| formula | space group | method | predicted E$_{g}$ [eV] |
|---|---|---|---|
| LuTa2Cu6Pb2O12 | C2/m | ML-HSE06 | 1.6 |
| Sr2HgTe3 | P61 | ML-HSE06 | 1.6 |
| trigonal CoGaS$_{3}$ | P-3m1, no. 164 | ML-HSE06 | 1.8 |
| Li3Al2Si9W6AuN24 | Cm, No. 8 | ML-HSE06 | 2.0 |
| monoclinic AcCu$_{7}$W$_{8}$O$_{32}$ | C2, no. 5 | ML-HSE06 | 1.3 |
| Ba6Si2O9S | Fm-3m | ML-HSE06 | 4.3 |
| trigonal ordered I$_{1.5}$Br$_{4.5}$Bi | P321, no. 150 | ML-HSE06 | 2.6 |
| PBrCl4 | P4/nmm | ML-HSE06 | 3.3 |